Estimates, from a fitted model

For each compound: ML-estimated band gap energy [electron volts]; ML-estimated enthalpy of formation [eV/atom]
Te<sub>13</sub>Tl<sub>8</sub>Zn<sub>3</sub>: 0.58 -0.29
Ge<sub>0.21</sub>Sn<sub>0.79</sub>S: 1.3 -0.49
RbS<sub>3</sub>YbZn: 2.6 -1.69
Eu<sub>3</sub>Ag<sub>2</sub>Hf<sub>0.2</sub>Sn<sub>1.8</sub>Se<sub>8</sub>: 1.7 -1.16
Ge2Os: 0.38 -0.10
Ge<sub>0.5</sub>TePb<sub>0.5</sub>: 0.49 -0.28
MoO<sub>1.65</sub>Se<sub>0.35</sub>: 1.3 -1.83
YCr<sub>0.94</sub>Mo<sub>0.06</sub>O<sub>4</sub>: 1.5 -2.80
InSe0.77S0.23: 1.4 -0.61
B<sub>10</sub>H<sub>6</sub>Na<sub>2</sub>Se<sub>19</sub>: 2.7 -0.28
NaRbSe: 2.7 -1.29
GdPrSe<sub>3</sub>: 1.5 -2.13
In<sub>2</sub>O<sub>6</sub>PbSi: 3.4 -2.10
KLuO<sub>2</sub>: 6.0 -3.08
PrAsS2Br2: 2.4 -1.32
Al<sub>6</sub>PbTe<sub>10</sub>: 1.7 -0.61
CaN<sub>2</sub>SrZn: 1.9 -0.74
GaSb<sub>0.88</sub>As<sub>0.12</sub>: 0.64 -0.23
NaAlS<sub>1.9</sub>Se<sub>0.1</sub>: 4.0 -1.46
Cc Ag<sub>2</sub>In<sub>2</sub>SiS<sub>0.12</sub>Se<sub>5.88</sub>: 1.7 -0.51
Hf3CdFe6Te15S: 0.27 -0.49
P<sub>1.9</sub>GeAs<sub>0.1</sub>Se<sub>6</sub>: 1.9 -0.20
CeClO<sub>0.5</sub>S<sub>0.5</sub>: 2.5 -3.06
Cs<sub>5</sub>Li<sub>6</sub>Fe<sub>0.1</sub>Ga<sub>10.9</sub>O<sub>22</sub>: 4.5 -2.22
ZnTe<sub>0.92</sub>S<sub>0.08</sub>: 2.2 -0.63
Pnnm CoC2.8Ce1.2N6: 2.7 -0.47
BiCs<sub>3</sub>Te<sub>3</sub>: 1.4 -0.96
InCu<sub>0.08</sub>Ag<sub>1.67</sub>Sb<sub>5.75</sub>Se<sub>11</sub>: 0.9 -0.27
P2<sub>1</sub>/c B<sub>4</sub>O<sub>10</sub>Sr<sub>2</sub>Zn<sub>2</sub>: 4.6 -2.72
R-3m NaYSe2: 3.2 -1.95
P6<sub>3</sub>mc AlGa<sub>3</sub>N<sub>3.8</sub>P<sub>0.2</sub>: 3.7 -0.93
CaZn1.8Mn0.2O3: 3.4 -2.29